Predictions of a model fitted to DFT for known or invented materials.

We ran ML-HSE06 on N substituting for O in PtLa2BaO5 (space group P4/mbm, No. 127) (remark: further charges may be stable) and found that its acceptor ionization energy (-1/0) is 1.43 eV. We ran ML-r2SCAN on the (100) surface of Sc15Te8O4 (space group I4/m) and found that its workfunction is 3.11 eV. We ran ML-r2SCAN+rVV10 with HSE06 band edges on the antimony(01-12)/1L-SnSe2 contact (remark: this method failed a lab check) and found that its Ec − EF at the interface is 0.13 eV. When Ca4Sr3RaH16 (space group P-1, No. 2) is calculated with ML-r2SCAN, the electronic part of the relative permittivity at the r²SCAN level is 3.83. When Y2Zr2Zn2O9 (space group P1) is calculated with ML-r2SCAN, the valence-band hole effective mass is 3.17 mₑ. We ran ML-r2SCAN+rVV10 with HSE06 band edges on Al substituting for Ge in GeSe2 (space group Fdd2, No. 43) (remark: further charges may be stable) and found that its charge-state transition level (0/+1) referenced to the VBM is 0.35 eV. When InSi2Sb (space group Pmn21) is calculated with ML-r2SCAN+rVV10, the E_form is 0.03 eV/atom. When Au8FeGa2 (space group C2/m) is calculated with ML-r2SCAN, the unscreened plasma frequency is 4.76 eV. We ran ML-r2SCAN+rVV10 on the (110) surface of Sc2GaBi5 (space group Cmmm) and found that its workfunction is 4.18 eV. We ran ML-r2SCAN with HSE06 band edges on Sr substituting for Ag in GaMg2AgS4 (space group I-42m, No. 121) (Δμ at the growth limit of lowest defect ΔHf) (remark: further charges may be stable) and found that its E_form (EF at midgap) is 1.52 eV. When IrGaYO6 (space group P-31c, No. 163) is calculated with ML-HSE06, the ε_inf is 5.90. We ran ML-r2SCAN+rVV10 with HSE06 band edges on the palladium(111)/1L-PtTe2 contact (remark: this method failed a lab check) and found that its Ec − EF at the interface is 1.03 eV. When RhAgS4 (space group P21/c, No. 14) is calculated with ML-r2SCAN, the E_form is -0.31 eV/atom. We ran ML-r2SCAN+rVV10 on MnP2S6 (space group R3, No. 146) (at T = 300 K) and found that its lattice thermal conductivity κ_pure of isotopically pure material is 10.0 W/m-K. We ran ML-r2SCAN on BiNi8Ga7O16 (space group P1) and found that its shear modulus G is 40.5 GPa. We ran ML-PBEsol on the AuAg2Ba3 (001) surface (space group Cmmm, No. 65) and found that its γ_surf is 0.50 J m⁻². We ran ML-r2SCAN on the SrTe (100) surface (space group Fm-3m, No. 225) and found that its ionisation energy is 4.73 eV. We ran ML-r2SCAN on the (20-1) surface of Li2SO4·H2O (space group P21) and found that its ionisation energy is 7.04 eV. When the germanium–uranium anti-site defect pair in UGe3 (space group Pm-3m, No. 221) (charge: 0) is calculated with ML-r2SCAN, the formation energy of a close antisite pair is 3.32 eV. We ran ML-r2SCAN on crystalline MoScN2/amorphous zirconia (remark: a learned potential made the glass) and found that its work of adhesion Wad for rigid separation is 2.20 J m⁻². We ran ML-r2SCAN+rVV10 on MgNa2SiS4 (space group Pc, No. 7) and found that its shear modulus G is 12.1 GPa. When Co2Ti2GeTe (space group P-4m2, No. 115) is calculated with ML-r2SCAN+rVV10, the shear modulus G is 93 GPa. We ran ML-r2SCAN on Hg3Tl2Ca4Sr4S3 (space group R-3m, No. 166) and found that its B0 is 39.1 GPa. When the ruthenium dioxide/β-Ga2O3(001) interface is calculated with ML-r2SCAN with HSE06 band edges (remark: this method failed a lab check), the Ec − EF at the interface is 1.64 eV.